ML-r2SCAN meta-GGA gives MgRu2C2 (space group Fddd) an elastic stiffness C44 of 54.2 GPa.
ML-r2SCAN meta-GGA predicts that HfRuGe (space group P-62m) has an elastic stiffness C44 of 115.1 GPa.